Q: What does ML-HSE give for Ti7NbFe8Bi7Pb7O46 [R3, rhombohedral]?
A: The ε∞ is 5.99.

Q: What does ML-r²SCAN give for SrMg2Ga10Fe [P4/mmm, tetragonal]?
A: The estimated bandgap energy is 0.00 eV.

Task: estimate the ML-r2SCAN with HSE06 band edges result for In on Cd's site in Na6CdCl8 [Fm-3m] (remark: further charges may be stable).
Answer: E(0/+) - E_VBM 3.79 eV

Q: What does ML-r2SCAN with HSE06 band edges give for substitutional Ca on the Ba site in BaZrN2 [P4/nmm, tetragonal] (remark: further charges may be stable)?
A: The E(0/+) - E_VBM is 0.01 eV.

Task: estimate the ML-r²SCAN result for YO_x-inserted amorphous SiO2/HfO2 (remark: a learned potential made the glass; this method failed a lab check; the HfO2 is largely crystalline).
Answer: ΔVT -0.389 V

Task: estimate the ML model of a dielectric-dependent hybrid + SOC result for the interface of β-Al1.25In0.25Ga0.5O3 with β-Al0.25In0.5Ga1.25O3, strained to β-Al0.5In0.5GaO3 (010) (remark: this method failed a lab check).
Answer: conduction band lineup (second layer measured from the first layer) -0.91 eV

Q: What does an ML model of a dielectric-dependent hybrid + SOC give for the interface of PbSn0.75Hf0.25O3 with LaSc0.25Al0.75O3, strained to SrTiO3 (001) (remark: this method failed a lab check)?
A: The valence band lineup (first layer measured from the second layer) is 0.70 eV.

Task: estimate the ML-r²SCAN result for Ag3Zn4Al2 [C2/m].
Answer: estimated bandgap energy 0.00 eV

Q: What does ML-r2SCAN+rVV10 give for Sm3AsPb3S9 [P2, monoclinic]?
A: The electron effective mass m* is 0.70 m₀.

Q: What does ML-r2SCAN+D4 give for YBi7Ge8Te20(10-12) [P3m1, trigonal]?
A: The IP is 4.92 eV.

Q: What does ML-r²SCAN give for Cs2LiPSe4 [Fddd]?
A: The bulk modulus B0 is 13.4 GPa.

Task: estimate the ML-r2SCAN+rVV10 result for Ca3Hf4MgO12 [P42/mcm, tetragonal].
Answer: estimated bandgap energy 4.43 eV

Task: estimate the ML-HSE result for TlYHgS3 [Cmcm, orthorhombic].
Answer: estimated bandgap energy 2.35 eV

Task: estimate the ML-r²SCAN result for Ba16Zr3Ti12ReO48 [R3m, rhombohedral].
Answer: bulk modulus B0 140 GPa

Q: What does ML-r2SCAN+rVV10 give for amorphous LaHfOx (La:Hf = 67:33) (remark: a learned potential made the glass)?
A: The tensile modulus is 93 GPa.

Task: estimate the ML-r²SCAN result for La2YIr12Pt3Au6 [Cm, monoclinic].
Answer: plasma energy ħω_p 2.74 eV

Task: estimate the ML-r2SCAN+rVV10 with HSE06 band edges result for Au(100) [Fm-3m]/FeSi(110) [P213], coincidence cell 3 (remark: this method failed a lab check).
Answer: n-type SBH 0.83 eV

Q: What does ML-HSE06 + SOC give for the interface of In0.5Al0.5As0.375P0.625 with Ga0.75Al0.25As, strained to Ge (110) (remark: this method failed a lab check)?
A: The valence band lineup (first layer measured from the second layer) is -0.31 eV.

Task: estimate the ML-r²SCAN result for Zn2TeO5 [Cmcm, orthorhombic].
Answer: hole effective mass 1.70 m₀

Task: estimate the ML-r2SCAN with HSE06 band edges result for a ReB2 contact to Si(111) (remark: this method failed a lab check).
Answer: n-type SBH 0.48 eV

Task: estimate the ML-HSE06 + SOC result for the interface of InP0.5625As0.4375 with Hg0.5625Cd0.4375S0.75Te0.25, strained to GaAs (001) (remark: this method failed a lab check).
Answer: valence band lineup (first layer measured from the second layer) 0.18 eV

Q: What does ML-r2SCAN+rVV10 with HSE06 band edges give for P212121 BaSiO3(001) on R-3c Cr2O3(0001)?
A: The valence band lineup (film measured from the substrate) is -1.35 eV.

Q: What does ML-r²SCAN give for amorphous SiO2/HfO2 with an oxide layer of 75% Ta and 25% Al (remark: a learned potential made the glass; this method failed a lab check; the HfO2 is largely crystalline)?
A: The ΔVT is -0.032 V.

Task: estimate the ML-r2SCAN+rVV10 result for Cd2InBi5 [Cm].
Answer: estimated bandgap energy 0.00 eV